Surrogate-model predictions

With ML-estimated r²SCAN+rVV10, we obtain for V(110) bonded to InTaO<sub>4</sub>(010) (wolframite structure) (remark: this method failed a lab check: a work of adhesion's change between two substrates) an ideal work of separation of 3.17 J/m2. Calculations on a Pt<sub>3</sub>Si(11-1) (C2/m)/Y<sub>2</sub>C(0001) (R-3m) stack with ML-estimated r²SCAN+rVV10 yield an ideal work of separation of 3.84 J/m2. Calculations on R-3 La4Ti3O12(10-14) on Fm-3m LiBr(100) with ML-estimated r²SCAN+rVV10 yield an ideal work of separation of 0.51 J/m2. Calculations on Ce(001) bonded to Ta<sub>2</sub>B(101) (CuAl2 structure) with ML-estimated r²SCAN+rVV10 (remark: this method has passed no lab check, and failed one on pairs that react) yield an ideal work of separation of 3.43 J/m2. Calculations on Ba(110) bonded to NbB(010) (CrB structure) with ML-estimated r²SCAN+rVV10 (remark: this method has passed no lab check, and failed one on pairs that react) yield an ideal work of separation of 1.56 J/m2. Calculations on a HfB<sub>12</sub>(110) (Fm-3m)/RbI(110) (Fm-3m) stack with ML-estimated r²SCAN+rVV10 (remark: this method failed a lab check: work of separation) yield an ideal work of separation of 0.94 J/m2. With ML-estimated r²SCAN+rVV10, we obtain for Al(111) on LaAlO3(10−14) (rhombohedral perovskite structure) (remark: this method failed a lab check: a work of adhesion's change between two substrates) an ideal work of separation of 1.25 J/m2. Calculations on Fm-3m Ac(111) on P42/mnm MoO2(001) with ML-estimated r²SCAN+rVV10 yield an ideal work of separation of 2.46 J/m2.